According to ML-PBEsol+U, FeIO₄ (#63) (remark: without LO-TO splitting) has a highest optical phonon frequency at Γ of 794 1/cm.